Ca2N3Nb (Cmc21), (010) surface plane, from the bulk band edges | ML-DFT (r2SCAN) | ionization potential 3.55 eV
B3BiCa2O11Sc2 (P21), (102) surface plane, from the bulk band edges | ML-hybrid DFT (HSE06) | ionization potential 6.77 eV
C16H12O11U (P-1), (01-1) surface plane, from the bulk band edges | ML-DFT (r2SCAN) | ionization potential 6.76 eV
HfO5PbSi (P-1), (001) surface plane, from the bulk band edges | ML-hybrid DFT (HSE06) | ionization potential 6.82 eV
CCsF3O3S (R-3), (01-12) surface plane, from the bulk band edges | ML-hybrid DFT (HSE06) | ionization potential 8.65 eV
O4Sr2Te (Pbca), (100) surface plane, from the bulk band edges | ML-hybrid DFT (HSE06) | ionization potential 5.40 eV
LuRbS2 (R-3m), (01-12) surface plane, from the bulk band edges | ML-hybrid DFT (HSE06) | ionization potential 5.17 eV
RaAs2O6 (C2), (101) surface, from the bulk band edges | ML-DFT (r2SCAN) | ionization potential 7.53 eV
In3Al5O12 (Ia-3d), (110) surface, from the bulk band edges | ML-hybrid DFT (HSE06) | ionization potential 8.44 eV
C6CoN6Tm (P63/mmc), (10-10) surface plane, from the bulk band edges | ML-DFT (r2SCAN) (remark: 4f levels left out) | ionization potential 7.95 eV
Cu2Pt3Se8Tl2 (P21212), (010) surface plane, from the bulk band edges | ML-hybrid DFT (HSE06) | ionization potential 5.03 eV
MgGeP2 (I-42d), (110) surface, from the bulk band edges | ML-DFT (r2SCAN) | ionization potential 5.49 eV
CaLaTe4Tm (P2/m), (100) surface plane, from the bulk band edges | ML-r²SCAN+rVV10 (remark: 4f levels left out) | ionization potential 5.09 eV
CsScMo2O8 (P-3m1), (10-10) surface, from the bulk band edges | ML-DFT (r2SCAN) | ionization potential 9.33 eV
Ba4Ce2In2O11 (Pm), (001) surface plane, from the bulk band edges | ML-hybrid DFT (HSE06) | ionization potential 4.85 eV
F6GaKRb2 (R-3m), (01-12) surface plane, from the bulk band edges | ML-hybrid DFT (HSE06) | ionization potential 8.11 eV
Dy2ZrSe5 (Pnma), (001) surface, from the bulk band edges | ML-hybrid DFT (HSE06) (remark: 4f levels left out) | ionization potential 6.11 eV
Bi4O5S5Te2 (Cmcm), (112) surface plane, from the bulk band edges | ML-hybrid DFT (HSE06) | ionization potential 5.55 eV
AlBaBiO4 (Pnma), (001) surface plane, from the bulk band edges | ML-DFT (r2SCAN) | ionization potential 5.34 eV
CsAc(SeO4)2 (P-3), (01-12) surface, from the bulk band edges | ML-hybrid DFT (HSE06) | ionization potential 8.75 eV
ordered Ge0.5Sn0.5O2 (Cm), (010) surface plane, from the bulk band edges | ML-hybrid DFT (HSE06) | ionization potential 9.00 eV
HNaO7P2Zn (P-1), (112) surface plane, from the bulk band edges | ML-hybrid DFT (HSE06) | ionization potential 8.94 eV
silver thiogallate (AgGaS2) (C2/c), (102) surface plane, from the bulk band edges | ML-hybrid DFT (HSE06) | ionization potential 6.42 eV
lithium calcium germanate (Li2CaGeO4) (I-42m), (101) surface plane, from the bulk band edges | ML-DFT (r2SCAN) | ionization potential 5.15 eV